# Properties predicted by machine learning (not calculations)

[ML-DFT (r2SCAN)] SrSc2Pd4Al3 (space group P-4m2): −ε1/ε2 at 633 nm = 0.44
[ML-r²SCAN+rVV10 and r²SCAN] Ga2AlP3 (space group I-4m2, no. 119): electron polaron binding energy = 12 meV